Estimated by a model fitted to DFT

Compound & Symmetry & Case & Method & Remark & Result \\
\hline
HfZrO$_4$ & Pc & Fe-Sr pair (Fe$_\text{Zr}$–Sr$_\text{Hf}$), an ordered alloy & surrogate DFT-HSE06 & - & binding energy of the complex (positive if bound) for E$_F$ at the CBM -0.71 eV \\
monoclinic HfO$_2$ & P2$_1$/c & In-Mo pair (In$_\text{Hf}$–Mo$_\text{Hf}$) & ML-estimated DFT-HSE06 & - & binding energy of the complex (positive if bound) for In$_\text{Hf}^{×}$ + Mo$_\text{Hf}^{••}$ -> (In$_\text{Hf}$–Mo$_\text{Hf}$)$^{••}$ 0.16 eV \\
wurtzite GaN & - & S-C pair (S$_\text{N}$–C$_\text{i}$) & ML-predicted DFT-HSE06 & - & binding energy of the complex (positive if bound) for S$_\text{N}^{•}$ + C$_\text{i}^{×}$ -> (S$_\text{N}$–C$_\text{i}$)$^{•}$ -0.14 eV \\
CaF$_2$ & Fm$\bar{3}$m & Ga-Zn pair (Ga$_\text{Ca}$–Zn$_\text{Ca}$) & estimated DFT-HSE06 & - & binding energy of the complex (positive if bound) for Ga$_\text{Ca}^{•}$ + Zn$_\text{Ca}^{•}$ -> (Ga$_\text{Ca}$–Zn$_\text{Ca}$)$^{••}$ 0.07 eV \\
α-Al2O3 & R-3c & C on Al's site next to In on Al's site & estimated DFT-HSE06 & - & binding energy of the complex (positive if bound) for C$_\text{Al}$′′′ + In$_\text{Al}$′ -> (C$_\text{Al}$–In$_\text{Al}$)′′′′ 2.03 eV \\
cubic Y2O3 & Ia-3 & Ni on Y's site next to Sr on Y's site & estimated DFT-HSE06 & - & binding energy of the complex (positive if bound) for E$_F$ at midgap 0.02 eV \\
zinc-blende ZnS & - & defect pair of a carbon-for-sulfur substitution and a boron-for-zinc substitution & estimated DFT-HSE06 & - & binding energy of the complex (positive if bound) for B$_\text{Zn}^{•}$ + C$_\text{S}$′′ -> (B$_\text{Zn}$–C$_\text{S}$)′ 1.68 eV \\
rutile SnO$_2$ & - & C-Ga pair (C$_\text{O}$–Ga$_\text{Sn}$) & estimated DFT-HSE06 & - & binding energy of the complex (positive if bound) for C$_\text{O}^{••••••}$ + Ga$_\text{Sn}$′ -> (C$_\text{O}$–Ga$_\text{Sn}$)$^{•••••}$ 3.78 eV \\
fcc Al & - & diffusion of the Ba$_\text{Al}$-V$_\text{Al}$ complex & estimated DFT-r2SCAN & - & migration barrier 1.91 eV \\
diamond cubic Si & - & Ni-Ni pair (Ni$_\text{i}$–Ni$_\text{i}$) & ML-predicted DFT-HSE06 & - & binding energy of the complex (positive if bound) for neutral defects 0.12 eV \\
bixbyite In2O3 & Ia-3 & Sn on In's site next to Sr on In's site & ML-DFT-HSE06 & - & binding energy of the complex (positive if bound) for neutral defects 2.47 eV \\
alpha-quartz SiO$_2$ & - & C-N pair (C$_\text{Si}$–N$_\text{i}$) & ML-DFT-HSE06 & - & binding energy of the complex (positive if bound) for C$_\text{Si}^{×}$ + N$_\text{i}$′ -> (C$_\text{Si}$–N$_\text{i}$)′ 1.22 eV \\
C & Fd-3m & Si on C's site next to interstitial Li & estimated DFT-HSE06 & shallow levels aren't counted & donor level (1+/0) above E$_v$ 4.32 eV \\
diamond-cubic Ge & - & Be-N pair (Be$_\text{Ge}$–N$_\text{i}$) & estimated DFT-HSE06 & - & binding energy of the complex (positive if bound) for E$_F$ at the CBM 0.66 eV \\
wurtzite AlN & P63mc & Ge on Al's site next to Lu on Al's site & surrogate DFT-HSE06 & - & binding energy of the complex (positive if bound) for Ge$_\text{Al}$′ + Lu$_\text{Al}^{×}$ -> (Ge$_\text{Al}$–Lu$_\text{Al}$)′ 0.43 eV \\
bromellite (BeO) & - & C-Na pair (C$_\text{O}$–Na$_\text{i}$) & ML-predicted DFT-HSE06 & - & binding energy of the complex (positive if bound) for C$_\text{O}^{••}$ + Na$_\text{i}^{•}$ -> (C$_\text{O}$–Na$_\text{i}$)$^{•••}$ -0.79 eV \\